Predictions of a model fitted to DFT for possibly hypothetical materials (not first-principles results).

Compound	Space group	Theory	Result
trigonal mercury nickel fluoride HgNi2F6	P-31m	ML-HSE	electronic contribution to the dielectric constant 2.60
antipovite (Cu5O2(PO4)2)	-	ML-HSE06, on the structure from r²SCAN+U	electronic contribution to the dielectric constant 3.52
Sb6O13	Imm2	ML-r²SCAN	high-frequency dielectric constant ε∞ (r2SCAN) 4.35
tetragonal Ba2CaSe4B2O14	I-42m	ML-r²SCAN	electronic contribution to the dielectric constant 3.10
orthorhombic hafnium tungsten oxide HfWO4	Cmmm	ML-PBEsol+U	electronic contribution to the dielectric constant 5.74
hexagonal nickel tantalum oxide Ni3Ta7O19	P6_3/m	ML-r²SCAN0	electronic contribution to the dielectric constant 5.75
triclinic ZnSb2F12	P-1	ML-PBEsol+U	electronic contribution to the dielectric constant 2.27
cubic ordered Mg0.75Hg0.25Te	P-43m	ML-r²SCAN and r²SCAN+rVV10	electronic contribution to the dielectric constant 6.31
orthorhombic calcium cadmium bromide Ca2CdBr6	I222	ML-r²SCAN	high-frequency dielectric constant ε∞ (r2SCAN) 3.18
rhombohedral rubidium vanadium oxide RbVO2	R-3m	ML-r²SCAN	high-frequency dielectric constant ε∞ (r2SCAN) 5.40
orthorhombic FePO4	Cmmm	ML-HSE06, on the structure from r²SCAN+U	electronic contribution to the dielectric constant 4.43
La2Bi2GeS8	Cmc21	ML-r²SCAN	electronic contribution to the dielectric constant 7.98
trigonal Gd2O2(O2)	P-3m1	ML-r²SCANh	electronic contribution to the dielectric constant 3.90
InGaSe2	P3m1	ML-r²SCAN and r²SCAN+rVV10	electronic contribution to the dielectric constant 7.53
zincblende NaCl	-	ML-HSE	electronic contribution to the dielectric constant 2.11
Ca2La3PbAu3S9	Cmcm	ML-r²SCAN	high-frequency dielectric constant ε∞ (r2SCAN) 7.48
hexagonal calcium molybdenum nitride CaMoN2	P6_3/mmc	ML-HSE	electronic contribution to the dielectric constant 12.2
monoclinic SnZn3Ge4As8	Cc	ML-r²SCANh	electronic contribution to the dielectric constant 13.5
triclinic Al2In20Ga3Cu5Se40	P-1	ML-r²SCAN	high-frequency dielectric constant ε∞ (r2SCAN) 8.1
trigonal CaMg2SbAs	P3m1	ML-HSE	electronic contribution to the dielectric constant 8.4
K2PbCuF8	P-1	ML-HSE	electronic contribution to the dielectric constant 2.16
BeB2O4	P21/c	ML-HSE	electronic contribution to the dielectric constant 2.87
monoclinic ZnSiS3	C2/m	ML-r²SCAN	high-frequency dielectric constant ε∞ (r2SCAN) 5.05
monoclinic Ag2BeGeSe2S2	Pc	ML-r²SCAN	high-frequency dielectric constant ε∞ (r2SCAN) 6.95